Estimates for ideal, clean interfaces

{"compound": "hexagonal Zr₅Ge₃(0001)/fcc Al(100)", "method": "estimated r2SCAN+rVV10", "work of separation [J m⁻²]": 2.88}
{"compound": "P6/mmm YSi2(11-20) on I4/mmm Pa(101)", "method": "estimated r2SCAN+rVV10", "work of separation [J m⁻²]": 2.69}